These calculated values have been blurred a little, so none is exact

| formula | space group | system | functional | remark | result |
|---|---|---|---|---|---|
| 4H-SiC | P63mc | substitutional As on the Si sublattice paired with Cl in place of one C atom | approximate HSE06 | As_Si–Cl_C(+4) may not be converged | transition level above valence band (+4/+3) 0.43 eV |
| LaAlO3 | - | Ni interstitial in the +2 charge state, rhombohedral | approximate r2SCAN | At the highest saddle the closed shell isn't the lowest electronic state; If the spin changes on the way, to 2 unpaired electrons, the barrier in r2SCAN could be as low as 2.36 eV; If the spin changes on the way, to 2 unpaired electrons, the barrier in HSE06 could be as low as 2.08 eV | kinetic barrier to long-range diffusion (along [1 2 -1]) 3.01 eV |
| alpha-Al2O3 | R-3c | La on Al's site next to a vacancy of O | approximate HSE06 | - | thermodynamic charge transition level (0/-1) from the valence band 7.05 eV |
| m-ZrO2 | - | Mg in place of one Zr atom paired with a H atom at an interstitial site | approximate HSE06 | the host may rearrange around Mg_Zr–H_i(+1) | transition level above valence band (+1/-1) 0.92 eV |
| bulk 2H-MoS2 | - | nearest-neighbour configuration of W substituting for Mo and an interstitial H atom | approximate HSE06 | - | energy gain upon W_Mo(0) + H_i(-1) → W_Mo–H_i(-1) -0.52 eV |
| HfZrO4 | Pc | Sc on Hf's site next to Ta on Hf's site, an ordered alloy | approximate HSE06 | - | binding energy (positive if they attract) (Sc_Hf(-1) + Ta_Hf(0) → Sc_Hf–Ta_Hf(-1)) 0.35 eV |
| diamond cubic Si | Fd-3m | nearest-neighbour pair of substitutional S on the Si site and the S-on-Si substitution | approximate HSE06 | - | reaction energy gain for S_Si(0) + S_Si(0) → S_Si–S_Si(0) 2.44 eV |
| wurtzite AlN | - | interstitial Mo atoms [+2], unpaired electrons: 2 | approximate r2SCAN | - | energy barrier for diffusion (excluding formation) (within the (0 0 1) plane) 2.19 eV |
| zinc-blende ZnTe | - | complex of N on the Te site and a H_i interstitial | approximate HSE06 | the host may rearrange around N_Te–H_i(-2) | 0/-2 level, VBM-referenced 1.73 eV |
| bulk hexagonal BN | - | Be on the B site beside Be in place of one B atom | approximate HSE06 | - | transition level below conduction band (+1/0) 5.37 eV |
| zinc-blende BAs | - | As on B's site next to Be on B's site | approximate HSE06 | - | binding energy when E_F lies at the valence band's top 0.95 eV |
| quartz (SiO2) | P3221 | substitutional Zr on the Si site directly beside the O vacancy | approximate HSE06 | Zr_Si–v_O(+2) may not be converged | fixed-charge binding energy (q = +2) 2.11 eV |